Output of a DFT surrogate for possibly hypothetical materials (not first-principles results).

- amorphous Si72Na15B13 oxide: ML-r2SCAN+rVV10 (remark: a learned potential made the glass) mean bond length ⟨d⟩ 1.750 angstrom